Estimates, from a fitted model

# ML-estimated bulk modulus B [gigapascals]; ML-estimated Debye temperature [K]; ML-estimated atomic volume [Å³]; ML-estimated melting temperature [K]; ML-estimated room-temperature thermal conductivity [W m⁻¹ K⁻¹]
GdFeS6 is 48.2, 292, 20.8, 1100, 1.78
ZnBi2Se4 is 37.7, 176, 27.1, 1000, 0.78
Cl5In is 8.9, 141, 30.0, 320, 0.99
CsP3 is 12.4, 157, 32.2, 840, 1.70
Li3SmBr6 is 21.5, 186, 26.1, 800, 0.58
Hf3B is 137, 286, 17.88, 2200, 15.7
Al2Be3Ge6O18 is 154, 602, 12.03, 1800, 7.6
Hf4CN3 is 272, 471, 11.76, 3800, 57